ML-r²SCAN+rVV10 predicts that trigonal SrGeTeO6(0001) on top of hexagonal LiPd(0001) (remark: this method failed a lab check) has a work of separation of 1.63 J/m2. ML-r2SCAN gives GaIr4Pd (space group F-43m) an enthalpy of formation of 0.00 eV per atom. ML-GW (G0W0 from HSE06) predicts that Rb2TlTm2F10 (space group #47) (remark: 4f levels left out) has an estimated E_g of 4.93 eV. ML-HSE06 with spin-orbit coupling where it matters, averaged at 300 K, over all directions gives Mg3Cd2O5 (space group R3m) a HSE06 mean hole effective mass m_h* of 1.94 m0.